Approximate values from a learned model for possibly hypothetical materials:

In(101)/scheelite-structured SrMoO4(001) interface; ML-r²SCAN+rVV10 with HSE06 band edges; φ_Bn: 0.75 eV
a-Ta0.51Al0.35P0.14O2.15; ML-r²SCAN+rVV10 (remark: a learned potential made the glass); formation energy per atom: -2.99 eV per atom
interface of PbZrO3 with CaHfO3, coherently strained to (001)-oriented PbHf0.75Sn0.25O3; an ML model of a dielectric-dependent hybrid + spin-orbit coupling (remark: this method failed a lab check); valence band lineup (PbZrO3 measured from CaHfO3): 1.15 eV
bismuth tantalum selenide (BiTaSe2) [P-6m2]; an ML model of the bands' velocities (r²SCAN, with PBEsol's spin-orbit correction); r2SCAN plasma frequency: 4.65 eV
Rb2SiAs2 [Ibam]; ML-HSE; high-frequency dielectric constant ε_∞: 5.37
indium gold nitride (In7AuN4) [Cmm2]; ML-r²SCAN; estimated energy gap: 0.00 eV
amorphous silicon calcium oxynitride (Ca/(Si+Ca) = 0.17, N/(N+O) = 0.07); ML-r²SCAN+rVV10 (remark: a learned potential made the glass); gravimetric density: 2.48 g/cc
a-Sc0.7La0.22Nb0.08O1.58; ML-r²SCAN with HSE06's shift (remark: a learned potential made the glass; this method failed a lab check); estimated Tauc gap: 4.80 eV
P-6m2 WN(10-10) on P42/mnm MgF2(100); ML-r²SCAN+rVV10 (remark: this method failed a lab check); interface separation energy: 0.63 J/m2
potassium rubidium aluminum fluoride (K2RbAlF6) [Fm-3m]; ML-r²SCAN; shear modulus: 16.7 GPa
K2SnTe3O12 [R-3m], (01-15) surface, from the bulk band edges; ML-r²SCAN; ionization potential (IP): 7.08 eV
F solute in Ni at 450 K; ML-r²SCAN; grain-boundary segregation free energy ΔG_seg: -1.48 eV